# Machine-learning estimates for possibly hypothetical materials (not first-principles results)

* MnH2C6O4S (C2/c): ML-hybrid DFT (HSE06) optical dielectric constant 2.97
* ZrRhGa₂(111) (Cmcm): ML-DFT (LDA) surface energy σ 1.89 J/m^2
* K₂Sc₂TeS₆ (C2/m): ML-r²SCAN and r²SCAN+rVV10 optical dielectric constant 6.13
* Pd₅AuAl (P4/mmm), Al and Au on each other's sites, charge: 0: ML-DFT (r2SCAN) E_f (close antisite pair) 0.41 eV
* TaNbTe₄ (P3̄m1): ML-r²SCAN+rVV10 bulk modulus B 36.7 GPa
* Pt (Fm-3m), dilute Y solute: ML-DFT (r2SCAN) solution energy relative to the elemental solute -3.85 eV
* KBrF₆ (R3̄): ML-DFT (r2SCAN) (remark: without LO-TO splitting) top zone-centre optical mode 547 1/cm
* Sc (101̄0)–1L InSe interface: ML-r²SCAN+rVV10 with HSE06 band edges (remark: this method failed a lab check) Schottky barrier Φ_n 0.94 eV
* ScAl₃N₄ (Amm2), O incorporated on the N sublattice (ON): an ML model of the study of a defect (r²SCAN, against HSE06's band edges) (remark: further charges may be stable) defect formation enthalpy at mid-gap E_F under the growth conditions most favourable to the defect -0.57 eV
* ThTa₂Al₃CuNi₉ (P4mm): ML-DFT (r2SCAN) ω_p 3.44 eV
* AgInSnSe₃ (Cmcm): ML-r²SCAN+rVV10 CBM effective mass 0.34 m_e
* Cu₆BP₂(112̄1) (P6̄): ML-DFT (r2SCAN) energy of adsorption of NH₃ (r²SCAN meta-GGA) -1.01 eV